- Au1 Ca2 Cu3 Ge4 (space group P-4m2, #115): ML-r2SCAN optical reflectivity R at 450 nm 36.4 %
- K2ZnCrSe4 (space group P21/c): ML-r²SCAN+rVV10 equivalent Debye temperature for the first phonon frequency moment 261 K
- Au3 La2 Si4 Ti1 (space group P-4m2, #115): ML-r2SCAN g(E<sub>F</sub>) 0.357 per eV per atom
- Hf1 N4 Sc2 Ti1 (space group P2/m, #10): ML-r2SCAN average speed of sound 5.68 km/s